Machine-learning estimates, not calculations

Q: What does estimated r²SCAN+rVV10 give for a Fm-3m K2SnCl6(110)/Pm-3m CsAu(110) stack?
A: The interfacial work of separation is 0.27 J/m².

Task: estimate the estimated r²SCAN+rVV10 result for an Im-3m Ir3Ge7(100)/I-4 Ni3P(100) stack.
Answer: interfacial work of separation 2.79 J/m²

Task: estimate the estimated r²SCAN+rVV10 result for W(110) on CoSi2(111) (fluorite structure) (remark: this method has passed no lab check, and failed one on pairs that react).
Answer: interfacial work of separation 4.47 J/m²

Q: What does estimated r²SCAN+rVV10 give for a P-6m2 NbN(10-12)/Pm-3m KMgF3(110) stack (remark: this method failed a lab check: work of separation)?
A: The interfacial work of separation is 1.44 J/m².

Task: estimate the estimated r²SCAN+rVV10 result for Pd(111) on SrF2(110) (fluorite structure) (remark: this method failed a lab check: a work of adhesion's change between two substrates).
Answer: interfacial work of separation 0.58 J/m²

Q: What does estimated r²SCAN+rVV10 give for a P4/mmm FeNi(101)/Fm-3m BaS(100) stack (remark: this method failed a lab check: work of separation)?
A: The interfacial work of separation is 1.09 J/m².

Q: What does estimated r²SCAN+rVV10 give for a P-31m SrSb2O6(10-12)/I-4 Cu2ZnSnS4(100) stack?
A: The interfacial work of separation is 1.03 J/m².

Task: estimate the estimated r²SCAN+rVV10 result for an Ibam SiS2(100)/Fm-3m Na2Se(111) stack.
Answer: interfacial work of separation 0.15 J/m²

Q: What does estimated r²SCAN+rVV10 give for Ia-3 Pr2O3(100) on Pna21 BiInO3(110)?
A: The interfacial work of separation is 1.98 J/m².

Task: estimate the estimated r²SCAN+rVV10 result for Pm-3m YZn(100) on Fm-3m YH2(110).
Answer: interfacial work of separation 1.98 J/m²

Q: What does estimated r²SCAN+rVV10 give for an I-42d CuGaSe2(110)/I4/mmm Na3PaF8(110) stack?
A: The interfacial work of separation is 0.36 J/m².

Task: estimate the estimated r²SCAN+rVV10 result for a Pbcn W2C(101)/I-42d AgGaTe2(101) stack (remark: this method failed a lab check: work of separation).
Answer: interfacial work of separation 2.44 J/m²

Task: estimate the estimated r²SCAN+rVV10 result for a Pbca HfO2(010)/I4/mmm Ba2ZrS4(001) stack.
Answer: interfacial work of separation 1.16 J/m²

Task: estimate the estimated r²SCAN+rVV10 result for a Pnma GaO2H(100)/Pnma Sr3GeO(100) stack.
Answer: interfacial work of separation 0.94 J/m²

Task: estimate the estimated r²SCAN+rVV10 result for a R-3m BaTiF6(11-20)/P4/nmm LaCuOSe(102) stack.
Answer: interfacial work of separation 0.65 J/m²

Q: What does estimated r²SCAN+rVV10 give for Mo(110) on a WSi-terminated W5Si3-structured W5Si3(110) substrate (remark: this method has passed no lab check, and failed one on pairs that react)?
A: The interfacial work of separation is 4.93 J/m².

Q: What does estimated r²SCAN+rVV10 give for Fm-3m K2PtCl6(110) on R-3m NaHoS2(0001)?
A: The interfacial work of separation is 0.29 J/m².

Q: What does estimated r²SCAN+rVV10 give for a P6_3/mmc Mg(10-10)/R-3m SrCeN2(10-14) stack (remark: this method failed a lab check: work of separation)?
A: The interfacial work of separation is 1.09 J/m².

Task: estimate the estimated r²SCAN+rVV10 result for a P2_1/c MoO2(010)/P-6m2 MoP(0001) stack.
Answer: interfacial work of separation 3.64 J/m²

Q: What does estimated r²SCAN+rVV10 give for an I4/mmm TiAl3(101)/Pm-3n Nb3Sn(100) stack?
A: The interfacial work of separation is 3.53 J/m².

Q: What does estimated r²SCAN+rVV10 give for a P6_222 TaGe2(0001)/P6_3/mcm Y5Si3(0001) stack?
A: The interfacial work of separation is 2.72 J/m².

Q: What does estimated r²SCAN+rVV10 give for a P6_3/m Nb3S4(10-10)/P6_3/m Nb3Se4(10-10) stack?
A: The interfacial work of separation is 2.04 J/m².

Task: estimate the estimated r²SCAN+rVV10 result for a Fm-3m DyH2(110)/Fm-3m Cs2TeCl6(110) stack (remark: this method failed a lab check: work of separation).
Answer: interfacial work of separation 1.4 J/m²

Q: What does estimated r²SCAN+rVV10 give for a Pm-3n Nb3Au(100)/P4_12_12 SiO2(001) stack (remark: this method failed a lab check: work of separation)?
A: The interfacial work of separation is 3.45 J/m².